crystal; space group; functional; electronic permittivity
bismuth magnesium vanadium oxide (BiMgVO5); P21/c; ML-r²SCAN; 4.18